Estimated by a model fitted to DFT

Calculations on a single Al atom replacing Hf adjacent to N at an interstitial site in Hf0.5Zr0.5O2 in hafnia's polar orthorhombic form, with Hf and Zr in alternate (001) planes with ML-estimated HSE06 yield an energy released by the reaction Al_Hf(-1) + N_i(-1) → Al_Hf–N_i(-2) of 0.15 eV.

With surrogate HSE06, we obtain for the Si-on-N substitution with As at a site normally held by N as its nearest neighbour in wurtzite GaN (space group P63mc) a binding energy (positive if they attract) (As_N(0) + Si_N(+1) → As_N–Si_N(+1)) of 0.99 eV.

Calculations on a complex of B on the Hf site and C replacing an O atom in monoclinic HfO2 with ML-HSE06 yield a binding energy (positive if they attract) (B_Hf(-1) + C_O(+2) → B_Hf–C_O(+1)) of 3.84 eV.

Calculations on a complex of a Cl atom occupying a N site and Re replacing an Al atom in wurtzite AlN (space group P63mc) with ML-estimated HSE06 (remark: shallow levels aren't counted) yield a thermodynamic charge transition level (+2/+1) from the valence band of 3.1 eV.